Crystal, Space group, Method, Result
Sr3Ba3Si2Ge2Sb8, #14, ML-r2SCAN, ε∞ (r2SCAN) 11.6
CdMgSi2P4, #82, ML-r2SCAN, ε∞ (r2SCAN) 8.6
Zn13Gd2GeO8F24, #10, ML-r2SCAN, ε∞ (r2SCAN) 2.96
CaSeO4·2H2O, #15, ML-r²SCAN and r²SCAN+rVV10, electronic contribution to the dielectric constant 2.53
diboron triselenide, #41, ML-r2SCAN, ε∞ (r2SCAN) 6.72
Na8Al4Ta3SbO20, P222, ML-r2SCAN, electronic contribution to the dielectric constant 3.36
ZnTiO3, P1, ML-r2SCAN, electronic contribution to the dielectric constant 5.28
InAl2Sc3Sb6, #2, ML-r2SCAN, electronic contribution to the dielectric constant 16.8
PdHf2O6, C2/c, ML-HSE06, electronic contribution to the dielectric constant 5.61
Zn2SnSiP4, I-4, ML-r2SCAN, electronic contribution to the dielectric constant 10.0
LuMg3Ag4Bi3Te11, C2/c, ML-r2SCAN, ε∞ (r2SCAN) 14.5
W3Sn6Ni3V2O22, #14, ML-HSE06, electronic contribution to the dielectric constant 5.28
NaVO3, C2/c, ML-HSE06, electronic contribution to the dielectric constant 2.94
V2KO5, #12, ML-HSE06, electronic contribution to the dielectric constant 3.98
Zn7Tl8La3P7O34, #146, ML-HSE06, electronic contribution to the dielectric constant 3.46
MgPbI4, #14, ML-r2SCAN, ε∞ (r2SCAN) 4.82
Ca3Se4O10F2, C2/m, ML-r²SCAN+U and HSE06, electronic contribution to the dielectric constant 2.82
SrAs2O6, #12, ML-r2SCAN, ε∞ (r2SCAN) 3.29
SiSO4, P21, ML-HSE06, electronic contribution to the dielectric constant 2.34
NaMg2AlSe4, Pmn21, ML-HSEsol, electronic contribution to the dielectric constant 4.15
MgFe2TeO6, #1, ML-r2SCAN, ε∞ (r2SCAN) 5.30
TiFeAcSrO6, #131, ML-PBE0, electronic contribution to the dielectric constant 5.05
CrRb2Cl4F2, #1, ML-HSE06, electronic contribution to the dielectric constant 2.71
Sr4Pd4O11, P1, ML-HSE06, electronic contribution to the dielectric constant 5.87
lead(II) tellurate, #60, ML-r2SCAN, ε∞ (r2SCAN) 4.49
samarium ferrite, #62, ML-PBE0, electronic contribution to the dielectric constant 5.10
TbCsS2, #166, ML-HSE06, electronic contribution to the dielectric constant 4.51
Co5Mn5Li2Na3Rb5Se15, #2, ML-HSE06, electronic contribution to the dielectric constant 4.98
NaFe(SGa4)Cl·2H2O, P21/m, ML-r²SCAN+U and HSE06, electronic contribution to the dielectric constant 4.29
Nb3InO8, #8, ML-PBEsol+U, electronic contribution to the dielectric constant 5.53
BaUPO2, Cmcm, ML-r2SCAN, ε∞ (r2SCAN) 7.22
TaTiCrO6, #149, "ML-HSE06, on the structure from r²SCAN+rVV10", HSE06 electronic dielectric constant 5.45